Predictions of a model fitted to DFT (not simulated directly).

Task: estimate the ML-DFT-PBEsol result for the (10-10) Mg5Ni2 surface (P63/mmc, No. 194).
Answer: γ_surf 1.03 J/m²

Task: estimate the ML-r2SCAN+rVV10 result for the (100) AlW3Te6 surface (Imm2, No. 44).
Answer: γ_surf 0.45 J/m²

Q: What does ML-DFT-r2SCAN give for the (110) K9Ti5ON9 surface (Ima2, No. 46)?
A: The γ_surf is 0.60 J/m².

Q: What does ML-r2SCAN+rVV10 give for the (110) surface of Cu2BeSiP4 (I-4)?
A: The γ_surf is 1.12 J/m².

Task: estimate the ML-DFT-r2SCAN result for the (01-12) Mg3Sn3O6N2 surface (R-3m, No. 166).
Answer: γ_surf 1.50 J/m²

Task: estimate the ML-r2SCAN+rVV10 result for the (001) SrSc2O4 surface (Cmcm, No. 63).
Answer: γ_surf 1.45 J/m²

Task: estimate the ML-DFT-PBEsol result for the (100) LiSeGa2 surface (P4/mmm, No. 123).
Answer: γ_surf 0.38 J/m²

Task: estimate the ML-DFT-r2SCAN result for the (12-31) Mg3Ga3TaGe2O14 surface (P321, No. 150).
Answer: γ_surf 1.27 J/m²